# Properties predicted by machine learning for known or invented materials (not first-principles results)

Task: estimate the ML-r²SCAN with HSE06's shift result for amorphous (TiO2)0.82(TeO2)0.18 (remark: a learned potential made the glass; this method failed a lab check).
Answer: predicted Tauc optical gap 3.76 eV

Q: What does ML-r²SCAN give for a (21-31)-oriented surface of O56TaTi8V15 (#146) (from the bulk band edges)?
A: The ionization potential (IP) is 8.65 eV.